# Learned estimates of DFT results (not first-principles results)

Task: estimate the ML-HSE06 + spin-orbit coupling result for the AlAs0.0625Sb0.9375/In0.1875Al0.8125Sb heterojunction grown on In0.4375Ga0.5625Sb(001) (remark: this method failed a lab check).
Answer: hole barrier from the first layer into the second -0.03 eV

Task: estimate the ML-HSE06 + spin-orbit coupling result for GaSb/In0.25Al0.75As on InP0.5625Sb0.4375(110) (remark: this method failed a lab check).
Answer: hole barrier from the first layer into the second 0.74 eV

Task: estimate the ML-HSE06 + spin-orbit coupling result for the In0.625Al0.375As/Hg0.3125Zn0.6875S heterojunction grown on InP(001) (remark: this method failed a lab check).
Answer: hole barrier from the first layer into the second 0.67 eV

Q: What does ML-HSE06 + spin-orbit coupling give for the In0.1875Ga0.8125As0.9375Sb0.0625/In0.375Al0.625P heterojunction grown on InP(001) (remark: this method failed a lab check)?
A: The hole barrier from the first layer into the second is 0.70 eV.

Q: What does ML-HSE06 + spin-orbit coupling give for the Al0.25Ga0.75As0.8125P0.1875/Zn0.8125Mg0.1875Se heterojunction grown on GaAs(110) (remark: this method failed a lab check)?
A: The hole barrier from the first layer into the second is 0.94 eV.

Q: What does ML-HSE06 + spin-orbit coupling give for the Zn0.8125Cd0.1875S0.625Te0.375/AlAs0.6875P0.3125 heterojunction grown on AlP(001) (remark: this method failed a lab check)?
A: The hole barrier from the first layer into the second is 0.24 eV.

Q: What does ML-HSE06 + spin-orbit coupling give for the AlSb/In0.625Al0.125Ga0.25As heterojunction grown on InP(001) (remark: this method failed a lab check)?
A: The hole barrier from the first layer into the second is 0.51 eV.

Q: What does ML-HSE06 + spin-orbit coupling give for the Si/Si0.46875Ge0.53125 heterojunction grown on Ge0.875Sn0.125(001) (remark: this method failed a lab check)?
A: The hole barrier from the first layer into the second is -0.23 eV.

Task: estimate the ML-HSE06 + spin-orbit coupling result for the In0.0625Al0.9375P/Cd0.25Mg0.75S0.6875Te0.3125 heterojunction grown on InP(001) (remark: this method failed a lab check).
Answer: hole barrier from the first layer into the second 0.32 eV

Q: What does ML-HSE06 + spin-orbit coupling give for the In0.3125Ga0.6875Sb/MgSe heterojunction grown on In0.25Al0.75Sb(001) (remark: this method failed a lab check)?
A: The hole barrier from the first layer into the second is 2.16 eV.

Task: estimate the ML-HSE06 + spin-orbit coupling result for the Al0.5625Ga0.4375Sb/GaAs0.9375Sb0.0625 heterojunction grown on InP(001) (remark: this method failed a lab check).
Answer: hole barrier from the first layer into the second 0.39 eV

Q: What does ML-HSE06 + spin-orbit coupling give for In0.1875Ga0.8125As0.6875Sb0.3125/Al0.0625Ga0.9375P on InP(001) (remark: this method failed a lab check)?
A: The hole barrier from the first layer into the second is 0.39 eV.

Q: What does ML-HSE06 + spin-orbit coupling give for the Ge0.96875Sn0.03125/Si0.6875Ge0.3125 heterojunction grown on Si0.5Ge0.5(001) (remark: this method failed a lab check)?
A: The hole barrier from the first layer into the second is 0.71 eV.

Q: What does ML-HSE06 + spin-orbit coupling give for the Cd0.25Mg0.75Se0.6875Te0.3125/MgSe heterojunction grown on Hg0.25Mg0.75Se(001) (remark: this method failed a lab check)?
A: The hole barrier from the first layer into the second is 0.97 eV.

Task: estimate the ML-HSE06 + spin-orbit coupling result for the In0.75Ga0.25As/GaAs0.5P0.5 heterojunction grown on MgS0.75Te0.25(001) (remark: this method failed a lab check).
Answer: hole barrier from the first layer into the second 0.13 eV

Q: What does ML-HSE06 + spin-orbit coupling give for In0.8125Al0.1875As/Zn0.9375Cd0.0625Te on GaSb(001) (remark: this method failed a lab check)?
A: The hole barrier from the first layer into the second is 0.04 eV.

Task: estimate the ML-HSE06 + spin-orbit coupling result for the GaSb/AlAs0.8125P0.1875 heterojunction grown on AlSb(001) (remark: this method failed a lab check).
Answer: hole barrier from the first layer into the second 0.80 eV

Task: estimate the ML-HSE06 + spin-orbit coupling result for the In0.4375Al0.5625As/In0.625Ga0.375As heterojunction grown on Zn0.625Mg0.375Se(001) (remark: this method failed a lab check).
Answer: hole barrier from the first layer into the second -0.39 eV

Q: What does ML-HSE06 + spin-orbit coupling give for the In0.5Ga0.5As0.9375P0.0625/Zn0.0625Cd0.3125Mg0.625Se heterojunction grown on InP(001) (remark: this method failed a lab check)?
A: The hole barrier from the first layer into the second is 1.34 eV.

Q: What does ML-HSE06 + spin-orbit coupling give for Cd0.9375Mg0.0625Te/CdTe on CdTe(001) (remark: this method failed a lab check)?
A: The hole barrier from the first layer into the second is -0.04 eV.

Q: What does ML-HSE06 + spin-orbit coupling give for the Al0.125Ga0.875P/In0.0625Al0.9375P heterojunction grown on GaAs(001) (remark: this method failed a lab check)?
A: The hole barrier from the first layer into the second is 0.51 eV.

Q: What does ML-HSE06 + spin-orbit coupling give for the GaP/In0.6875Al0.3125P heterojunction grown on GaAs(001) (remark: this method failed a lab check)?
A: The hole barrier from the first layer into the second is 0.26 eV.

Task: estimate the ML-HSE06 + spin-orbit coupling result for the InAs0.75P0.25/In0.0625Al0.9375As heterojunction grown on GaAs(001) (remark: this method failed a lab check).
Answer: hole barrier from the first layer into the second 0.68 eV

Q: What does ML-HSE06 + spin-orbit coupling give for the GaAs/In0.75Al0.25P heterojunction grown on InP(001) (remark: this method failed a lab check)?
A: The hole barrier from the first layer into the second is 0.66 eV.

Task: estimate the ML-HSE06 + spin-orbit coupling result for the Ge/In0.1875Ga0.8125As0.625Sb0.375 heterojunction grown on GaAs(001) (remark: this method failed a lab check).
Answer: hole barrier from the first layer into the second -0.03 eV

Task: estimate the ML-HSE06 + spin-orbit coupling result for the In0.75Al0.25P0.9375Sb0.0625/AlAs0.5625Sb0.4375 heterojunction grown on Si0.5Ge0.5(110) (remark: this method failed a lab check).
Answer: hole barrier from the first layer into the second -0.40 eV

Q: What does ML-HSE06 + spin-orbit coupling give for the In0.75Ga0.25As0.1875P0.8125/AlAs0.8125P0.1875 heterojunction grown on In0.125Al0.875As(110) (remark: this method failed a lab check)?
A: The hole barrier from the first layer into the second is 0.31 eV.

Q: What does ML-HSE06 + spin-orbit coupling give for the GaAs0.5625Sb0.4375/Al0.5Ga0.5As heterojunction grown on In0.3125Ga0.6875As(001) (remark: this method failed a lab check)?
A: The hole barrier from the first layer into the second is 0.64 eV.

Task: estimate the ML-HSE06 + spin-orbit coupling result for AlSb/ZnS on Zn0.8125Cd0.1875S(110) (remark: this method failed a lab check).
Answer: hole barrier from the first layer into the second 2.37 eV

Q: What does ML-HSE06 + spin-orbit coupling give for GaAs0.0625Sb0.9375/Si0.625Ge0.375 on Si0.75Ge0.25(001) (remark: this method failed a lab check)?
A: The hole barrier from the first layer into the second is 1.08 eV.

Q: What does ML-HSE06 + spin-orbit coupling give for the Ge/Si0.125Ge0.84375Sn0.03125 heterojunction grown on GaAs(001) (remark: this method failed a lab check)?
A: The hole barrier from the first layer into the second is 0.04 eV.

Q: What does ML-HSE06 + spin-orbit coupling give for the In0.5625Al0.4375As/AlAs0.4375P0.3125Sb0.25 heterojunction grown on GaAs(110) (remark: this method failed a lab check)?
A: The hole barrier from the first layer into the second is 0.17 eV.